ML-r2SCAN gives LuYCrN₃ (space group P6₃mc, No. 186) an E_coh of 5.89 eV atom⁻¹. ML-r2SCAN+rVV10 predicts that Nb₄Zn₃N (space group Pmmm, No. 47) has an E_coh of 5.06 eV atom⁻¹. ML-r2SCAN gives SrYPt₄ (space group F4̄3m, No. 216) an E_coh of 5.81 eV atom⁻¹. ML-r2SCAN gives Sc23WSe24S24 (space group P1) an E_coh of 4.87 eV atom⁻¹. ML-r2SCAN predicts that La₆IrAu₂ (space group P2₁/c, No. 14) has an E_coh of 4.77 eV atom⁻¹. ML-r2SCAN gives Rb2Ba2(CO3)3 (space group I213) an E_coh of 5.58 eV atom⁻¹. ML-r2SCAN predicts that La₂PdCuSi₄ (space group Amm2, No. 38) has an E_coh of 5.10 eV atom⁻¹. ML-r2SCAN+rVV10 predicts that KNa₅Bi₂ (space group P3m1, No. 156) has an E_coh of 1.92 eV atom⁻¹. ML-r2SCAN predicts that sodium orthotantalate (space group P4₁22, No. 91) has an E_coh of 5.31 eV atom⁻¹. ML-r2SCAN gives UNi₂As₂ (space group P4/nmm, No. 129) an E_coh of 4.75 eV atom⁻¹. ML-r2SCAN gives MnAu₃ (space group Pmm2, No. 25) an E_coh of 3.51 eV atom⁻¹. ML-r2SCAN gives Zn2SiO4 (space group P-1) an E_coh of 4.95 eV atom⁻¹.